According to ML-r2SCAN+rVV10, triclinic TaNbGeO7 in No. 1 has a CBM effective mass of 1.42 m0. According to ML-r2SCAN+rVV10, RuAl(110) in contact with SrVO3(110) (remark: this method failed a lab check) has an interfacial work of separation of 1.59 J/m2. At the ML model of the study of a defect (r2SCAN, against HSE06's band edges) level, interstitial P in Cu2MoO4 in Fddd (remark: further charges may be stable) shows a mid-gap defect formation energy in the most favourable chemical-potential limit of 5.65 eV. According to ML-r²SCAN, a (103)-oriented surface of tetragonal GdNi2Ge2 in No. 139 has a WF of 4.15 eV. According to ML-r²SCAN, trigonal CsRbPbF6 in No. 149 has an estimated band gap of 4.50 eV. According to ML-HSE, cubic CaYb2O4 in No. 227 has an electronic dielectric constant of 3.31. According to ML-r2SCAN with hybrid band edges, amorphous Zr0.6Si0.4O2 on 3C-SiC (remark: a learned potential made the glass; this method failed a lab check) has a conduction band offset (Zr0.6Si0.4O2 relative to 3C-SiC) of 2.41 eV. At the ML-r²SCAN level, Zr3In in contact with Ge(111) shows an areal energy density of the interface of -0.63 J/m2. At the ML-HSE06 on a learned potential's paths level, tellurium diffusing interstitially in trigonal NaSbTeO6 in No. 163 (ion charge: 2, path: the easiest) shows a barrier height for migration of 1.36 eV. At the ML-r2SCAN+rVV10 with HSE06 band edges level, a LiH(100)/Li2AgSb(110) heterostructure shows a valence-band edge of LiH above that of Li2AgSb of -2.90 eV. According to ML-GGA-PBEsol, orthorhombic TiBe2C2 in No. 58 has a compression modulus of 218 GPa. According to ML-r2SCANh, tetragonal InNp3N6 in No. 129 has an estimated band gap of 0.69 eV. According to ML-r2SCAN+U, a (10-10)-oriented surface of hexagonal K2Be2Si2O7 in No. 193 has an ionization energy of 4.91 eV. At the ML-r2SCAN with HSE06 band edges level, a nitrogen dopant on an oxygen site in rhombohedral Cd2Pt3O8 in No. 166 (in the growth that favours it most) (remark: further charges may be stable) shows a formation energy with the Fermi level at midgap of 3.19 eV. According to ML-r2SCAN+rVV10 with HSE06 band edges, Ag(111)/ML ZrNCl (remark: this method failed a lab check) has an n-type Schottky barrier height of 0.12 eV. At the ML-r²SCAN level, a (112)-oriented surface of tetragonal V5NiSi2 in No. 115 shows a WF of 4.10 eV. According to ML-r2SCAN+rVV10, Ba2SrSnO in Imma has a compression modulus of 43.0 GPa. At the ML-r²SCAN level, rhombohedral PtAs3 in No. 166 shows a shear modulus μ of 44.9 GPa. According to ML-r2SCAN+rVV10, Ga(010) on RuO2(110) (rutile structure) (remark: this method failed a lab check) has an interfacial work of separation of 2.22 J/m2. According to ML-r2SCAN+rVV10, a (010)-oriented surface of orthorhombic CsGdCdSe3 in No. 63 has an ionization energy of 3.24 eV. According to ML-r²SCAN, orthorhombic CO in No. 58 (remark: without LO-TO splitting) has an ω_max(Γ) of 1737 cm⁻¹. According to ML-r2SCAN with HSE06 band edges, IrGe on H-terminated diamond(110) (remark: this method failed a lab check) has an n-type Schottky barrier height of 4.91 eV. At the ML-r2SCAN+U and HSE06 level, triclinic Ni37Os2O40 in No. 2 shows a static dielectric constant ε0 of 11.7. At the ML-r2SCAN+rVV10 level, a-Si0.88B0.07Al0.05O1.94 (remark: a learned potential made the glass) shows a formation energy per atom (E_form) of -2.95 eV per atom.